Estimates, from a fitted model

# ML-estimated enthalpy of formation [eV/atom]; ML-estimated total thermal conductivity [W/(m K)]; ML-estimated indentation hardness [GPa]; ML-estimated melting point T_m [K]
Tb0.9Nd0.1FeO3 -2.9 4.08 9.4 1973
NdSeCl -2.4 1.38 2.19 1546
Cu3SbTi3 -0.34 5.8 7.2 1419
Ni2O -0.62 23.9 4.52 1466
AgCO -0.33 1.57 2.48 849
ErRbBr4 -2.1 0.69 0.471 956
MgEu2 -0.15 5.4 0.55 910
LiPb3 -0.17 37.9 0.344 635
RbEuF4 -3.8 2.41 2.34 1246
Ce0.8O2Ti0.2 -3.7 4.81 9.1 2486
Al3Ca5 -0.27 4.79 2.74 1068
Si5Au6 -0.04 29.7 4.14 899
MgAlSiO4F -3.4 6.7 9.7 1836
CoNiF5 -2.2 3.81 3.94 1085
Cu3NaS2 -0.55 0.85 1.05 1107
Sr2Cl2O -3.0 2.17 1.68 1439